Estimates for ideal, clean interfaces

| Formula | Method | Remark | Work of separation (WoS) [J/m²] |
|---|---|---|---|
| P213 PdGa(100) on Fm-3m HfN(100) | ML-predicted r2SCAN+rVV10 | - | 2.29 |
| Im-3m W(110) on I41/a ZrGeO4(112) | ML-predicted r2SCAN+rVV10 | this method failed a lab check: work of separation | 2.66 |